Approximate values from a learned model for real and hypothetical materials:

| Formula | Functional | Remark | Electron barrier from the first layer into the second [eV] |
|---|---|---|---|
| junction between AgTaO3 and KNb0.5Sb0.5O3, coherently strained to (001)-oriented LaScO3 | an ML model of a dielectric-dependent hybrid+SOC | this method failed a lab check | 0.15 |
| β-Al0.25Ga1.75O3/β-Ga2O3 on β-Al0.75Ga1.25O3(001) | an ML model of a dielectric-dependent hybrid+SOC | this method failed a lab check | -0.20 |
| BiAlO3/CaSnO3 on SrTiO3(001) | an ML model of a dielectric-dependent hybrid+SOC | this method failed a lab check | 1.10 |
| β-Ga2O3/β-AlGaO3 on β-Al0.25In0.25Ga1.5O3(010) | an ML model of a dielectric-dependent hybrid+SOC | this method failed a lab check | 1.04 |
| LaGaO3/YGaO3 on SrTiO3(001) | an ML model of a dielectric-dependent hybrid+SOC | this method failed a lab check | 0.12 |
| NaTaO3/SrZr0.5Hf0.5O3 on SrTiO3(001) | an ML model of a dielectric-dependent hybrid+SOC | this method failed a lab check | 1.62 |
| junction between YAl0.25In0.75O3 and K0.5Na0.5NbO3, coherently strained to (001)-oriented SrZrO3 | an ML model of a dielectric-dependent hybrid+SOC | this method failed a lab check | -1.95 |
| junction between β-Al0.5In0.25Ga1.25O3 and β-(In0.25Ga0.75)2O3, coherently strained to (−201)-oriented β-AlGaO3 | an ML model of a dielectric-dependent hybrid+SOC | this method failed a lab check | -0.50 |
| junction between LaScO3 and LaAl0.25In0.75O3, coherently strained to (001)-oriented AgTaO3 | an ML model of a dielectric-dependent hybrid+SOC | this method failed a lab check | -0.65 |
| junction between Sr0.5Ca0.5TiO3 and NaSbO3, coherently strained to (001)-oriented Ba0.5Pb0.5TiO3 | an ML model of a dielectric-dependent hybrid+SOC | this method failed a lab check | -1.51 |
| junction between SrZr0.75Sn0.25O3 and BaZrO3, coherently strained to (001)-oriented AgNbO3 | an ML model of a dielectric-dependent hybrid+SOC | this method failed a lab check | -0.98 |
| junction between β-Ga2O3 and β-AlGaO3, coherently strained to (001)-oriented β-Al0.75In0.25GaO3 | an ML model of a dielectric-dependent hybrid+SOC | this method failed a lab check | 0.91 |
| KTaO3/CaZrO3 on Sr0.5Pb0.5SnO3(001) | an ML model of a dielectric-dependent hybrid+SOC | this method failed a lab check | 2.07 |
| junction between PbHfS3 and CaZrO3, coherently strained to (001)-oriented SrZrO3 | an ML model of a dielectric-dependent hybrid+SOC | this method failed a lab check | 1.86 |
| β-Al0.75Ga1.25O3/β-Al0.5In0.25Ga1.25O3 on β-In0.25Ga1.75O3(−201) | an ML model of a dielectric-dependent hybrid+SOC | this method failed a lab check | -0.25 |
| junction between β-(In0.25Ga0.75)2O3 and β-Ga2O3, coherently strained to (001)-oriented β-Ga2O3 | an ML model of a dielectric-dependent hybrid+SOC | this method failed a lab check | 0.34 |
| junction between PbSnO3 and PbSn0.5Ti0.5O3, coherently strained to (001)-oriented KTaO3 | an ML model of a dielectric-dependent hybrid+SOC | this method failed a lab check | 0.35 |
| junction between LaInO3 and LaAl0.25Sc0.75O3, coherently strained to (001)-oriented SrSnO3 | an ML model of a dielectric-dependent hybrid+SOC | this method failed a lab check | 1.14 |
| junction between SrSn0.75Ge0.25O3 and LaAl0.75Lu0.25O3, coherently strained to (001)-oriented NaNbO3 | an ML model of a dielectric-dependent hybrid+SOC | this method failed a lab check | 2.56 |
| junction between β-Al0.75In0.25GaO3 and β-(Al0.375Ga0.625)2O3, coherently strained to (001)-oriented β-In0.25Ga1.75O3 | an ML model of a dielectric-dependent hybrid+SOC | this method failed a lab check | 0.14 |
| junction between β-(Al0.75Ga0.25)2O3 and β-AlGaO3, coherently strained to (010)-oriented β-Ga2O3 | an ML model of a dielectric-dependent hybrid+SOC | this method failed a lab check | -0.38 |
| junction between AgNbO3 and K0.5Na0.5TaO3, coherently strained to (001)-oriented KNbO3 | an ML model of a dielectric-dependent hybrid+SOC | this method failed a lab check | 0.74 |
| junction between La0.5Bi0.5Lu0.5Y0.5O3 and BaZrO3, coherently strained to (001)-oriented SrSnO3 | an ML model of a dielectric-dependent hybrid+SOC | this method failed a lab check | -0.06 |
| β-Ga2O3/β-Al1.25Ga0.75O3 on β-Al1.25In0.5Ga0.25O3(001) | an ML model of a dielectric-dependent hybrid+SOC | this method failed a lab check | 1.08 |